{"compound": "amorphous silicon aluminum oxynitride (Si0.58Al0.42O1.151N0.426)", "method": "ML-HSE06 hybrid DFT", "remark": "a learned potential made the glass", "estimated bandgap with tail states [eV]": 4.62}
{"compound": "3C-Ag(111) on NaCl-type LiI(100)", "method": "ML-r2SCAN+rVV10 with HSE06 band edges", "remark": "this method failed a lab check", "barrier height ΦBn [eV]": 2.55}
{"compound": "SrMg2Bi2", "space_group": "P-3m1, #164", "system": "Pb_Bi", "method": "ML-r2SCAN+rVV10 with HSE06 band edges", "remark": "further charges may be stable", "ε(0/-) − Ev [eV]": 0.04}
{"compound": "4H-SiC covered by a-Hf0.6Ba0.4O1.6", "method": "ML-r2SCAN with hybrid band edges", "remark": "a learned potential made the glass; this method failed a lab check", "conduction band offset (Hf0.6Ba0.4O1.6 minus 4H-SiC) [eV]": 0.47}
{"compound": "Cr4Ru2S5O5", "space_group": "R3m, #160", "method": "ML-r2SCAN meta-GGA", "electron-phonon resistivity at 300 K [μΩ·cm]": 103}
{"compound": "Sn2MgBr6", "space_group": "C2/m, #12", "method": "ML-HSE06 hybrid DFT", "estimated energy band gap [eV]": 3.25}
{"compound": "K2Li2SrNiAs2S2", "space_group": "Pmma", "system": "(111) surface", "method": "ML-r2SCAN meta-GGA", "γ_surf [J m⁻²]": 0.46}
{"compound": "SrSc4Ti3P2S14", "space_group": "Cm, #8", "system": "at 300 K", "method": "ML-r2SCAN meta-GGA", "isotopically pure lattice thermal conductivity [W/m-K]": 1.78}
{"compound": "a-HfSiO4 with a crystalline Tc overlayer, with 2 interfacial O atoms per nm²", "method": "ML-r2SCAN meta-GGA", "remark": "a learned potential made the glass", "work per unit area to separate the interface without relaxation [J m⁻²]": 1.27}
{"compound": "amorphous silicon yttrium niobium oxynitride (Si0.67Y0.22Nb0.11O1.206N0.493)", "method": "ML-HSE06 hybrid DFT", "remark": "a learned potential made the glass", "estimated bandgap with tail states [eV]": 3.57}
{"compound": "Er6InBS12", "space_group": "C2/c", "system": "neutral In vacancy, In-rich", "method": "ML-r2SCAN+rVV10", "energy of formation [eV]": 4.50}
{"compound": "tungsten", "space_group": "Pm-3n, #223", "system": "single hafnium impurity atom", "method": "ML-r2SCAN meta-GGA", "E_sol relative to the pure solute element [eV]": 0.24}
{"compound": "Se2TiNb4C5", "space_group": "P-1, #2", "system": "V_C⁰, C-rich", "method": "ML-r2SCAN meta-GGA", "energy of formation [eV]": 0.09}
{"compound": "Ba2Si5N8", "space_group": "Pmn21, #31", "system": "V_N", "method": "ML-HSE06 hybrid DFT", "remark": "further charges may be stable", "ε(+/0) − Ev [eV]": 3.09}
{"compound": "cubic CsAu(110)/rhombohedral LaCuO2(01-12) interface", "method": "ML-r2SCAN+rVV10", "remark": "this method failed a lab check", "interface separation energy [J m⁻²]": 0.57}
{"compound": "hexagonal MoS2(0001)/SiC(110) (F-43m) interface", "method": "ML-r2SCAN+rVV10 with HSE06 band edges", "barrier height for holes going from MoS2 to SiC [eV]": 0.98}